Estimated by a model fitted to DFT

Crystal, Method, Remark, Work of separation [J m⁻²]
body-centered tetragonal indium(110) on top of monoclinic zinc metasilicate (110), ML-predicted r2SCAN+rVV10, this method failed a lab check: work of separation, 0.7
cubic Co₂MnSi(110) on top of cubic praseodymium hexaboride (111), ML-predicted r2SCAN+rVV10, -, 2.7
Pm-3m ScRh3(100) on P6/mmm AlB2(10-12), ML-predicted r2SCAN+rVV10, -, 5.1
tetragonal Ta₂Se(001) on top of rhombohedral thallium bismuth sulfide (101̄4), ML-predicted r2SCAN+rVV10, this method failed a lab check: work of separation, 0.4
L12 NbRh₃(110) on top of rutile iridium oxide (100), ML-predicted r2SCAN+rVV10, -, 3.9
rhombohedral calcium hexafluoroplatinate (011̄2) on top of hexagonal perovskite Ba₅Nb₄O₁₅(0001), ML-predicted r2SCAN+rVV10, -, 0.5
D88 pentatitanium trisilicide (101̄0) on top of trigonal beryllium fluoride (101̄1), ML-predicted r2SCAN+rVV10, this method failed a lab check: work of separation, 1.3
α-Th(100) on top of fcc platinum(111), ML-predicted r2SCAN+rVV10, -, 5.1
Pm-3n Nb3Sn(111) on P63mc ZnS(10-10) [4H polytype], ML-predicted r2SCAN+rVV10, this method failed a lab check: work of separation, 2.1
monoclinic tantalum diantimonide (201̄) on top of rhombohedral Bi₄Se₃(0001), ML-predicted r2SCAN+rVV10, -, 0.5
P4/mmm NbIr(100) on Cmcm Nb2B3(010), ML-predicted r2SCAN+rVV10, -, 4.8
Cu₃Au(111) on a Ti-ended titanium aluminum carbide 312 (0001) substrate, ML-predicted r2SCAN+rVV10, "this method has passed no lab check, and failed one on pairs that react", 4